Estimates, from a fitted model

# ML-estimated fusion temperature [K]; ML-estimated bulk modulus [gigapascals]; ML-estimated modulus of rigidity [GPa]; ML-estimated total thermal conductivity [W/(m K)]; ML-estimated formation enthalpy [eV/atom]
YbV<sub>2</sub>: 1360 80 28.0 8.8 0.03
In<sub>4</sub>Tl<sub>3</sub>AsSe<sub>9</sub>: 871 25 11.7 0.383 -0.50
TiYCs<sub>5</sub>Br<sub>12</sub>: 806 12 6.2 0.388 -1.94
TlTbO2: 1678 90 37.3 1.78 -2.60
LiBr0.17I0.83: 753 21 12.1 0.83 -1.47
Co<sub>12</sub>As<sub>4</sub>S<sub>13</sub> (space group I-43m): 1324 110 56 3.47 -0.50
BH<sub>5</sub>PtC<sub>5</sub>NF<sub>4</sub> (space group C2/c): 459 12 6.5 1.78 -0.79
Er(AlTe2)3: 1253 28 15.7 0.95 -0.85
thallium trichloride: 437 13 6.1 0.77 -0.82
Bi<sub>2</sub>Mn<sub>3</sub>: 1055 40 19.9 1.95 -0.03
SiRh<sub>3</sub>: 1742 250 93 13.6 -0.55
C6Br4P2: 524 9 5.2 3.18 0.28
YbTl3 (space group Pm-3m): 1011 44 15.2 36.6 -0.31
Ti<sub>2</sub>Y (space group P6<sub>3</sub>/mmc): 1596 72 30.3 10.1 -0.04
Au<sub>2</sub>N<sub>3</sub>: 607 34 15.1 5.9 0.69
NdScNb2O8: 1972 160 59 2.38 -3.38